Approximate values: calculated results with some random noise added.

The approximate r²SCAN+rVV10 with HSE06 band edges value of the valence offset (film less substrate) for orthorhombic SrSi6N8(010)/orthorhombic PbO(100) is -1.02 eV.
The approximate r²SCAN+rVV10 with HSE06 band edges data give the valence offset (film less substrate) for P63/mmc BN(0001) on F-43m AlSb(110) as -1.9 eV.
The valence offset (film less substrate) obtained with approximate r²SCAN+rVV10 with HSE06 band edges for SiO2(001) (P43212)/orthorhombic YCuS2(101) is -3.10 eV.
Property: valence offset (film less substrate); system: cubic LaN(100)/cubic C(100); approximate r²SCAN+rVV10 with HSE06 band edges value: 0.27 eV.
In this work, the valence offset (film less substrate) for I41/amd BaCu2O2(001) on Fm-3m GeTe(100) at the approximate r²SCAN+rVV10 with HSE06 band edges level is -1.45 eV.
According to approximate r²SCAN+rVV10 with HSE06 band edges, the valence offset (film less substrate) for tetragonal PdS(110)/cubic Mg2Sn(110) equals about -0.92 eV.
With approximate r²SCAN+rVV10 with HSE06 band edges, the valence offset (film less substrate) for SnSe(010) (Cmcm)/chalcopyrite MgGeAs2(001) is about 0.37 eV.
Result for P63/mmc MoSe2(0001) on P-4m2 AlInP2(112) [zincblende (110)], approximate r²SCAN+rVV10 with HSE06 band edges level, valence offset (film less substrate): 0.42 eV.
With exchange and correlation described by approximate r²SCAN+rVV10 with HSE06 band edges, the valence offset (film less substrate) for tetragonal Si3Ge(112) [diamond structure (110)]/rhombohedral CaPdF6(01-12) is 2.75 eV.
Approximate r²SCAN+rVV10 with HSE06 band edges predicts the valence offset (film less substrate) for F-43m BeTe(110) on F-43m InP(110) to be 0.0 eV.
If approximate r²SCAN+rVV10 with HSE06 band edges is used for orthorhombic CaMnO3(100)/monoclinic Lu2WO6(001), the resulting valence offset (film less substrate) is -0.6 eV.
For rhombohedral Al2O3(0001)/cubic AlAs(111)A, the valence offset (film less substrate) at the approximate r²SCAN+rVV10 with HSE06 band edges level of theory is -3.27 eV.
For reference, the approximate r²SCAN+rVV10 with HSE06 band edges valence offset (film less substrate) for TiO2(101) (I41/amd)/cubic LaAlO3(110) is -0.6 eV.
The predicted valence offset (film less substrate) for cubic ZnGa2O4(100)/cubic MgS(100), using approximate r²SCAN+rVV10 with HSE06 band edges, is -2.41 eV.
If you need the valence offset (film less substrate) for cubic NaBr(100)/trigonal Sm2O2S(01-11) (remark: 4f levels left out), approximate r²SCAN+rVV10 with HSE06 band edges gives about -1.62 eV.
Here the valence offset (film less substrate) for C2/m Al2O3(100) on P42/mnm GeO2(100) is given by approximate r²SCAN+rVV10 with HSE06 band edges as 0.16 eV.
The valence offset (film less substrate) obtained with approximate r²SCAN+rVV10 with HSE06 band edges for F-43m BAs(110) on I4/mmm SrO2(001) is about 0.5 eV.
